Machine-learning estimates, not calculations

{"compound": "hexagonal NbN(10-11) deposited on cubic GeTe(111)", "method": "ML-predicted r2SCAN+rVV10", "remark": "this method failed a lab check: work of separation", "work of separation [J/m²]": 2.4}
{"compound": "rhombohedral NiS(02-21) deposited on cubic CoAl(111)", "method": "ML-predicted r2SCAN+rVV10", "work of separation [J/m²]": 3.3}
{"compound": "Pnma SrCaSi(001) on Cmc21 Mg2PN3(100)", "method": "ML-predicted r2SCAN+rVV10", "work of separation [J/m²]": 1}
{"compound": "I4/mmm In(001) on I-42d ZnCN2(110)", "method": "ML-predicted r2SCAN+rVV10", "remark": "this method failed a lab check: work of separation", "work of separation [J/m²]": 0.5}
{"compound": "P-31c Ti6O(10-10) on P63mc BeO(10-10)", "method": "ML-predicted r2SCAN+rVV10", "remark": "this method failed a lab check: work of separation", "work of separation [J/m²]": 1.7}
{"compound": "rhombohedral InF3(10-14) deposited on cubic K2Pt(110)", "method": "ML-predicted r2SCAN+rVV10", "work of separation [J/m²]": 1.7}
{"compound": "fcc Cu(110) deposited on orthorhombic NiGe(011)", "method": "ML-predicted r2SCAN+rVV10", "work of separation [J/m²]": 2.8}
{"compound": "Y(0001) on a PdSi(011) substrate", "method": "ML-predicted r2SCAN+rVV10", "remark": "this method has passed no lab check, and failed one on pairs that react", "work of separation [J/m²]": 3.4}
{"compound": "P4/mmm TiAl(110) on I-42d CdSnAs2(100)", "method": "ML-predicted r2SCAN+rVV10", "remark": "this method failed a lab check: work of separation", "work of separation [J/m²]": 1.7}
{"compound": "orthorhombic Ni2Ge(100) deposited on fcc Pt(111)", "method": "ML-predicted r2SCAN+rVV10", "work of separation [J/m²]": 3.6}
{"compound": "C49 ZrSi2(010) deposited on spinel ZnCr2O4(100)", "method": "ML-predicted r2SCAN+rVV10", "remark": "this method failed a lab check: work of separation", "work of separation [J/m²]": 3}
{"compound": "hexagonal Hf(10-11) deposited on bcc Mo(110)", "method": "ML-predicted r2SCAN+rVV10", "work of separation [J/m²]": 4.9}